All results below come from a machine-learned surrogate that estimates what the named method would give; none is a calculation or measurement. Some random noise has been added.

For the Ir(111)/YTaO4(010) (M′-fergusonite structure) junction incorporating a sheet density of 3.7e14 C atoms per cm² (remark: this method failed a lab check: a work of adhesion's change between two substrates), the relaxed work of separation (cost per unit area of detaching the film, with the impurity on the more favourable face) at the surrogate r2SCAN+rVV10 level of theory is 0.62 J/m².
Checked the surrogate r2SCAN+rVV10 work of separation (relaxed, with the impurity staying on whichever surface gives the lower energy) for an overlayer of Al(111) on CrB-type TaB(101) with H at 9.3 atoms per nm² at the buried interface (remark: this method has passed no lab check, and failed one on pairs that react) and got about 1.6 J/m2.
The surrogate r2SCAN result for the work of adhesion (energy per area to part the interface into relaxed surfaces, leaving the impurity where the energy is lower) of an interface holding 9.2 atoms of Cl per square nanometre between Pt(001) and lithium niobate-type LiTaO3(10-10) (remark: not checked against measurements) is 0.01 J/m².
Surrogate r2SCAN+rVV10 | the interface between Tl(0001) and NbB(111) (CrB structure) containing C at 13.4 atoms per nm² (remark: this method has passed no lab check, and failed one on pairs that react) | work of separation (relaxed separated slabs minus the joined interface, per unit area, with the impurity on its preferred side) | about 0.54 J/m²
Q: What is the surrogate r2SCAN+rVV10 relaxed work of separation for a layer of Cu(111) on a substrate of ZrN(110) (rock salt structure) with an amount of P equivalent to 1/3 ML sandwiched between them (remark: this method has passed no lab check, and failed one on pairs that react)? A: 2.4 J/m2.
Surrogate r2SCAN+rVV10 | anti-CdI2-type Ta2C(01-12) covered first with 10.3 atoms of N per square nanometre and then with NiAl(110) (remark: this method has passed no lab check, and failed one on pairs that react) | impurity-modified work of separation | 2.8 J/m2
The relaxed film-substrate work of separation obtained with surrogate r2SCAN+rVV10 for the Re(0001)/YVO4(100) (zircon structure) stack with 13.5 atoms of C per square nanometre between the layers (remark: this method failed a lab check: a work of adhesion's change between two substrates) is 0.4 J/m².
Within the surrogate r2SCAN approximation, the relaxed separation work (lower of the values for leaving the impurity on the film or on the substrate) for TiSi2(111) (C54 structure) covered first with Mg at an areal density of 4.5 nm^-2 and then with Al3Sc(111) (remark: not checked against measurements) takes the value 1.34 J/m².
The surrogate r2SCAN+rVV10 functional places the work of separation (relaxed separated slabs minus the joined interface, per unit area, with the impurity on its preferred side) for In(101) on rock salt-type NaF(001) with F at an areal density of 13.1 nm^-2 where the two meet (remark: this method failed a lab check: a work of adhesion's change between two substrates) at 0.5 J/m2.
Using surrogate r2SCAN, we find that the work of separation (relaxed separated slabs minus the joined interface, per unit area, with the impurity on its preferred side) for the Al(111)/TaB(101) (CrB structure) stack with F at 0.53 monolayer coverage between the layers (remark: not checked against measurements) is 2.2 J/m2.
Evaluating the relaxed interfacial work of separation for the Ag(111)-on-rock salt-type VN(001) interface carrying 3.6 Cl atoms per square nanometre (remark: not checked against measurements) with surrogate r2SCAN gives 0.5 J/m2.
For the relaxed work of adhesion for the Sb(0001)/W2B(101) (CuAl2 structure) boundary decorated with 9.9 atoms/nm² of F (remark: not checked against measurements), the surrogate r2SCAN value is 0.03 J/m2.
The entry for the Bi(0001)/Ti-ended aluminium diboride-type TiB2(0001) boundary decorated with S at 1.71 monolayer coverage (remark: not checked against measurements) records the surrogate r2SCAN impurity-modified work of separation as 0.5 J/m2.
Checked the surrogate r2SCAN+rVV10 relaxed separation energy per unit area for Ga(010) on rutile-type MgF2(110) with F at an areal density of 8.4 nm^-2 where the two meet (remark: this method failed a lab check: a work of adhesion's change between two substrates) and got 0.94 J/m².
The surrogate r2SCAN+rVV10 result for the relaxed separation work (lower of the values for leaving the impurity on the film or on the substrate) of an interface holding 2.6 atoms/nm² of C between Ag(001) and rutile-type GeO2(100) (remark: this method failed a lab check: a work of adhesion's change between two substrates) is 0.42 J/m².
The entry for ZrO2(101) (tetragonal zirconia structure) coated with Pd(001), with 9.9 atoms/nm² of Cl at the boundary (remark: not checked against measurements) records the surrogate r2SCAN relaxed adhesion energy (work per area to split the interface, minimized over which surface keeps the impurity) as 0.1 J/m².
